Estimates, from a fitted model

Columns: ML-estimated energy gap [eV]; ML-estimated formation enthalpy [eV/atom]; ML-estimated coefficient of thermal conductivity [W/(cm K)]; ML-estimated θ_D [K]
ScICl 1.76 -1.80 0.016 174
Cd$_{1.8}$Mn$_{0.2}$NF 2.18 -0.88 0.033 282
Gd2Zn0.4Mn0.6Se2O2 2.06 -2.61 0.014 271
PIF$_{1.2}$Br$_{4.8}$ 2.28 -0.62 0.0067 110
Ca4Mn3TeO12 1.61 -2.54 0.022 539
Te$_2$Rh$_3$F$_{21}$ 2.36 -1.84 0.018 246
Ba0.1Sr1.9AuN 0.61 -0.68 0.011 215
Li$_{10}$Ti$_2$Al$_3$N$_9$ 3.14 -1.15 0.053 743
Pr$_3$WSe$_6$Br$_3$ 1.58 -1.61 0.0062 193
RbGeCl$_{2.92}$Sb$_{0.08}$ 3.23 -1.46 0.0056 159
Zn$_2$SiTe$_4$ 1.68 -0.41 0.023 204
SiSbTe2.7Se0.3 0.62 -0.17 0.0070 179
Ag$_4$SnSeI$_2$F$_{12}$ 2.83 -1.56 0.0039 160
RbHg$_{0.8}$Cd$_{0.2}$SbSe$_3$ 1.67 -0.60 0.0036 135
Na3GaB2O6 4.67 -2.42 0.021 443
MgGa$_2$SnSe$_6$ 2.19 -0.81 0.012 213